According to ML-r2SCAN+rVV10, monolayer SnSe on Al(111) has a W$_{ad}$ (unrelaxed) of 0.61 J/m2. At the ML-r2SCAN+rVV10 level, Rb2CaP4O12 (I-4) shows a bulk modulus B$_0$ of 41.0 GPa. At the ML-r2SCAN+rVV10 level, cubic HfMo$_2$ (111) grown on orthorhombic Ag$_2$BaSnS$_4$ (100) (remark: this method failed a lab check) shows a work of interfacial separation of 2.86 J/m2. According to ML-r²SCAN, Mg2AgSn (P4/mmm) has a plasma frequency of 8.09 eV. According to ML-HSE, a Fe$_{Ga}$ center in tetragonal ordered Ga$_{0.5}$Al$_{0.5}$Sb (I-42d) (remark: further charges may be stable) has a (0/-) level relative to the valence band maximum of 0.21 eV. According to ML-r²SCAN, monoclinic Ti$_2$Al$_2$BaO$_8$ (C2/c) has a bulk modulus B$_0$ of 69 GPa. At the ML-GGA-PBEsol level, YHf3N (Pmn21) shows an electrical resistivity at 300 K of 96 micro-ohm cm. At the ML-r²SCAN level, monoclinic BiY$_2$AlB$_4$O$_{12}$ (C2) shows a predicted bandgap of 4.57 eV.